{"formula": "Nb5As2S2", "sg": "C2/m", "case": "(20-3) surface", "xc": "ML-RPBE", "E_ads(O) from RPBE [eV]": -0.94}
{"formula": "BiIn2Te4(01-12) surface", "sg": "R-3m, rhombohedral", "xc": "an ML model of the study of adsorption in HSE06+D4 (starting from r2SCAN+rVV10's structures)", "energy change on hydrogen adsorption using the HSE06 hybrid functional with Grimme's D4 dispersion [eV]": 0.11}